Machine-learning estimates, not calculations

h-BN in P63/mmc, interstitial Co next to interstitial K / ML-predicted HSE06 hybrid DFT (remark: shallow levels aren't counted) / donor level (+/0) above Ev 3.61 eV
Si (silicon), interstitial Fe atom adjacent to an interstitial Cu atom / surrogate HSE06 hybrid DFT (remark: shallow levels aren't counted) / double donor level (2+/+) above Ev 0.29 eV
monoclinic zirconium dioxide in #14, interstitial K atom adjacent to an O monovacancy / surrogate HSE06 hybrid DFT (remark: shallow levels aren't counted) / acceptor level (0/-) above Ev 5.03 eV
Cu2O in Pn-3m, W on Cu's site next to interstitial Na / surrogate HSE06 hybrid DFT (remark: shallow levels aren't counted) / double donor level (2+/+) above Ev 0.88 eV
alpha-aluminum oxide, interstitial F atom adjacent to a C dopant on an Al site / ML-HSE06 hybrid DFT (remark: shallow levels aren't counted) / transition level (2-/4-) above Ev 6.74 eV
quartz (silicon dioxide) in #154, Re dopant on a Si site adjacent to a C dopant on an O site / ML-predicted HSE06 hybrid DFT (remark: shallow levels aren't counted) / acceptor level (0/-) above Ev 5.37 eV
monoclinic HfO2 in P21/c, As on O's site next to N on O's site / ML-HSE06 hybrid DFT (remark: shallow levels aren't counted) / transition level (8+/6+) above Ev 0.39 eV
rhombohedral LaAlO3 in R-3c, As on O's site next to interstitial O / ML-HSE06 hybrid DFT (remark: shallow levels aren't counted) / transition level (3+/+) above Ev 1.92 eV
4H-SiC in P63mc, Fe on Si's site next to a vacancy of Si / surrogate HSE06 hybrid DFT (remark: shallow levels aren't counted) / donor level (+/0) above Ev 0.36 eV
GaN (gallium(III) nitride), interstitial H atom adjacent to a Re dopant on a Ga site / surrogate HSE06 hybrid DFT (remark: shallow levels aren't counted) / donor level (+/0) above Ev 2.35 eV
HfZrO4 in Pc, C on Hf's site next to Si on Hf's site, an ordered alloy / ML-HSE06 hybrid DFT (remark: shallow levels aren't counted) / transition level (5-/6-) above Ev 5.5 eV
wurtzite beryllia, Hf dopant on a Be site adjacent to an Ag dopant on a Be site / surrogate HSE06 hybrid DFT (remark: shallow levels aren't counted) / transition level (+/-) above Ev 6.99 eV
C in Fd-3m, O on C's site next to interstitial F / ML-predicted HSE06 hybrid DFT (remark: shallow levels aren't counted) / double acceptor level (-/2-) above Ev 5.24 eV
zircon-type ZrSiO4, La dopant on a Zr site adjacent to a Ca dopant on a Zr site / ML-estimated HSE06 hybrid DFT (remark: shallow levels aren't counted) / acceptor level (0/-) above Ev 0.69 eV
beta-gallium(III) oxide, Re dopant on a Ga site adjacent to a Cl dopant on an O site / surrogate HSE06 hybrid DFT (remark: shallow levels aren't counted) / triple donor level (3+/2+) above Ev 2 eV
hafnon (hafnium orthosilicate), Zn dopant on a Si site adjacent to a Lu dopant on a Si site / ML-HSE06 hybrid DFT (remark: shallow levels aren't counted) / acceptor level (0/-) above Ev 1.27 eV
2H-tungsten diselenide, Zn dopant on a W site adjacent to a N dopant on a Se site / ML-estimated HSE06 hybrid DFT (remark: shallow levels aren't counted) / acceptor level (0/-) above Ev 0.33 eV
zinc-blende AlAs in F-43m, O on As's site next to a vacancy of As / ML-HSE06 hybrid DFT (remark: shallow levels aren't counted) / donor level (+/0) above Ev 0.85 eV
MgO (magnesia), Zn dopant on a Mg site adjacent to a B dopant on a Mg site / ML-predicted HSE06 hybrid DFT (remark: shallow levels aren't counted) / double donor level (2+/+) above Ev 0.78 eV
cubic yttria in #206, interstitial N atom adjacent to an interstitial F atom / estimated HSE06 hybrid DFT (remark: shallow levels aren't counted) / donor level (+/0) above Ev 2.08 eV
monoclinic InGaZnO4 (IGZO) in #10, Zn monovacancy adjacent to a Sc dopant on a Zn site, an ordered alloy / estimated HSE06 hybrid DFT (remark: shallow levels aren't counted) / double donor level (2+/+) above Ev 0.79 eV
alpha-quartz GeO2 in P3121, Mn on Ge's site next to Na on Ge's site / ML-estimated HSE06 hybrid DFT (remark: shallow levels aren't counted) / double acceptor level (-/2-) above Ev 2.86 eV
AlN (aluminum nitride), Y dopant on an Al site adjacent to a Fe dopant on an Al site / ML-HSE06 hybrid DFT (remark: shallow levels aren't counted) / acceptor level (0/-) above Ev 3.32 eV
anatase TiO2 in I41/amd, Ba on Ti's site next to interstitial Na / ML-predicted HSE06 hybrid DFT (remark: shallow levels aren't counted) / double donor level (2+/+) above Ev 0.86 eV
diamond-cubic Ge in Fd-3m, W on Ge's site next to a vacancy of Ge / surrogate HSE06 hybrid DFT (remark: shallow levels aren't counted) / acceptor level (0/-) above Ev 0.21 eV